A fitted model's guesses for materials that may not exist (not calculations).

With ML-r2SCAN+rVV10 with HSE06 band edges, we obtain for a hexagonal TaSi₂ (0001) contact on cubic TiCoSb (110) (remark: this method failed a lab check) a φ_Bn of 0.54 eV.
Calculations on a rhombohedral LiPb (112̄0) contact on orthorhombic Ag₃AsS₄ (010) with ML-r2SCAN+rVV10 with HSE06 band edges (remark: this method failed a lab check) yield a φ_Bn of 0.35 eV.
Calculations on Fm-3m TaN(100) on P-3m1 Ag2BaS2(10-11) with ML-r2SCAN+rVV10 with HSE06 band edges (remark: this method failed a lab check) yield a φ_Bn of -0.11 eV.
Calculations on a tetragonal TaAs (001) contact on cubic PbTe (100) with ML-r2SCAN+rVV10 with HSE06 band edges (remark: this method failed a lab check) yield a φ_Bn of -0.01 eV.
With ML-r2SCAN+rVV10 with HSE06 band edges, we obtain for a hexagonal MnSb (101̄1) contact on trigonal Ho₂O₂Se (0001) (remark: this method failed a lab check; 4f levels left out) a φ_Bn of 1.00 eV.
Calculations on a cubic TaN (100) contact on tetragonal InGaSb₂ (100) [zincblende (110)] with ML-r2SCAN+rVV10 with HSE06 band edges (remark: this method failed a lab check) yield a φ_Bn of 0.17 eV.
With ML-r2SCAN+rVV10 with HSE06 band edges, we obtain for a face-centered cubic Al (110) contact on CaFe2O4-type SrY₂O₄ (001) (remark: this method failed a lab check) a φ_Bn of 1.16 eV.
Calculations on P-62m TaN(11-20) on R-3c AlF3(11-20) with ML-r2SCAN+rVV10 with HSE06 band edges (remark: this method failed a lab check) yield a φ_Bn of 4.16 eV.
With ML-r2SCAN+rVV10 with HSE06 band edges, we obtain for a hexagonal MoN (101̄0) contact on tetragonal CuBSe₂ (110) (remark: this method failed a lab check) a φ_Bn of 1.40 eV.
Calculations on Cmcm LaRh(010) on Fm-3m SrS(100) with ML-r2SCAN+rVV10 with HSE06 band edges (remark: this method failed a lab check) yield a φ_Bn of 0.41 eV.
Calculations on P-3m1 TiSe2(0001) on F-43m GaAs(110) with ML-r2SCAN+rVV10 with HSE06 band edges (remark: this method failed a lab check) yield a φ_Bn of 1.23 eV.
With ML-r2SCAN+rVV10 with HSE06 band edges, we obtain for a cubic ScPt₃ (111) contact on cubic CdS (110) (remark: this method failed a lab check) a φ_Bn of 0.06 eV.
Calculations on a fcc Cu (110) contact on hexagonal WS₂ (0001) with ML-r2SCAN+rVV10 with HSE06 band edges (remark: this method failed a lab check) yield a φ_Bn of 0.54 eV.
With ML-r2SCAN+rVV10 with HSE06 band edges, we obtain for Fm-3m Ca(100) on F-43m LiZnP(110) (remark: this method failed a lab check) a φ_Bn of 0.69 eV.
Calculations on a D0a Cu₃Al (001) contact on trigonal Ag₂BaS₂ (0001) with ML-r2SCAN+rVV10 with HSE06 band edges (remark: this method failed a lab check) yield a φ_Bn of 0.62 eV.
With ML-r2SCAN+rVV10 with HSE06 band edges, we obtain for a trigonal TiSe₂ (0001) contact on hexagonal MnTe (101̄0) (remark: this method failed a lab check) a φ_Bn of 0.80 eV.